Surrogate-model predictions

Compound & Space group & Case & Method & Binding energy in the neutral charge state [eV] \\
\hline
monoclinic HfO2 & P21/c & Zr_Hf-Fe_i complex & ML-HSE06 & 0.08 \\